ML-r2SCAN gives LiScZr2N4 (R-3m, no. 166) an estimated minimum direct band gap of 1.8 eV. ML-r2SCAN gives KLi6SbO6 (Pc, no. 7) an estimated minimum direct band gap of 4.3 eV.